Rough figures, taken from calculations and perturbed at random.

Evaluating the unrelaxed work of separation W$_{sep}$ for the Al(111)–1L MoSe$_{2}$ interface with approximate r²SCAN+rVV10 gives 0.38 J m⁻².
[approximate HSE] The energy barrier for migration within the (0 0 1) plane for diffusion of interstitial Mo in gallium nitride (GaN) (P6$_{3}$mc, wurtzite, charge state +2, unpaired electrons: 2) is about 1.52 eV.
Approximate r²SCAN+rVV10 with HSE06 band edges predicts the CBO (Mo$_{0.75}$W$_{0.25}$S$_{2}$ − WTe$_{2}$) for a W$_{0.25}$Mo$_{0.75}$S$_{2}$/WTe$_{2}$ heterobilayer to be about -0.74 eV.
Going by approximate r²SCAN, the ΔE (substituting for In in bulk In$_{0.5}$Ga$_{0.5}$As, relative to the main interface site) for substitutional Mg on the Al, Ga or In site at the In$_{0.5}$Al$_{0.5}$As/In$_{0.5}$Ga$_{0.5}$As(001) heterointerface (at a coverage of 1.44 × 10¹⁴ atoms cm⁻²) should be about 0.09 eV.
The approximate r²SCAN functional places the upper bound for the barrier height of long-range 3-D migration for diffusion of interstitial Sb in lithium tantalate (LiTaO$_{3}$) (R3c, rhombohedral, charge state +3) at about 3.84 eV.
The approximate r²SCAN result for the E$_{b}$ (($\mathrm{Al_{Ti}}$–$\mathrm{V_{O}}$)$^{2+}$ formed from $\mathrm{Al_{Ti}}^{0}$ + $\mathrm{V_{O}}^{2+}$, energy released on pairing) of the Al–vacancy complex ($\mathrm{Al_{Ti}}$–$\mathrm{V_{O}}$) in anatase (titanium dioxide) is about 0.3 eV.
For zinc sitting on aluminum or indium sites where the In$_{0.5}$Al$_{0.5}$As layer meets the underlying InP(001) (at a coverage of 1.43 × 10¹⁴ atoms cm⁻²), approximate HSE gives the energy of segregation to the interface from within In$_{0.5}$Al$_{0.5}$As as 0.0 eV.
Density functional theory with approximate r²SCAN puts the energy for Ga-site substitution in the second GaAs atomic layer with respect to the main interfacial site for Be in place of Ga or In at the interface of In0.5Ga0.5P on GaAs(001) (1.56×10¹⁴ per cm²) at 0.0 eV.
The short answer is that the approximate r²SCAN with HSE06 band edges n-type barrier height for the RhSi/CdTe(001) interface (remark: this method failed a lab check: a barrier's change between two contacts on one III–V crystal; this method failed a lab check: a barrier's change between two nitrides or other such compounds on Si or Ge) is 0.2 eV.
The short answer is that the approximate HSE energy of segregation to the interface from within Al$_{0.5}$Ga$_{0.5}$As for silicon sitting on aluminum or gallium sites where the Al$_{0.5}$Ga$_{0.5}$As layer meets the underlying GaAs(001) (at a coverage of 1.56 × 10¹⁴ atoms cm⁻²) is 0.02 eV.
For the GB segregation energy E$_{seg}$ per defect for a Σ27(115) CSL boundary in copper with an interstitial O atom in void 1, the approximate r²SCAN (Ansatz, on a learned potential's structure, mesh ang: 32) value is -1.09 eV.
For the Ca–Si complex ($\mathrm{Ca_{Y}}$–$\mathrm{Si_{Y}}$) in cubic yttrium oxide (remark: the host may rearrange around Ca_Y–Si_Y(+2)), the double donor level (2+/+) below E$_{c}$ expected from approximate HSE is about 4.88 eV.
The value we adopt for the approximate HSE E$_{b}$ (($\mathrm{Hf_{In}}$–$\mathrm{N_{O}}$)$^{+}$ formed from $\mathrm{Hf_{In}}^{+}$ + $\mathrm{N_{O}}^{0}$, energy released on pairing) of the Hf–N complex ($\mathrm{Hf_{In}}$–$\mathrm{N_{O}}$) in c-indium oxide is -0.48 eV.
For the triple donor level (3+/2+) above E$_{v}$ of the Cl–Ti complex ($\mathrm{Cl_{C}}$–$\mathrm{Ti_{Si}}$) in 4H-silicon carbide (P6$_{3}$mc), approximate r²SCAN yields about 1.6 eV.
